Estimates, from a fitted model

# ML-estimated Debye temperature [K]; ML-estimated compression modulus [GPa]
PrAuSi 258, 98
Al2As4Sr3 273, 49.5
Sr2CuTe0.72W0.28O6 398, 130
CoRuVSb 272, 179
Ba0.8075Sr0.0425As12Ir4 305, 135
YAsPbS4 223, 37.0
NbCu 332, 162
LuFe6.91Ga5.09 366, 139
MgCo3C0.89B0.11 464, 177
Pd0.05Ag0.95 234, 110
Ti1.06Tb0.94Bi 200, 73
LaCu4Sn 282, 93
SrGeRh 238, 45.3
Ba2Tl3AgPd3 161, 54
LuIrB 272, 183
Au2BPt3 194, 219
Co20Mo4Se 445, 216
Er4In2Ni4Sn2Ir 261, 104
Al4BS4Cl2O2F4 309, 25.4
Yb2SnBr8 133, 17.1
CaRhSi3 374, 105
Sr2Sc3(PO)2 402, 88
EuMnSb2 206, 39.0
KCu2Pt2PbO5 257, 91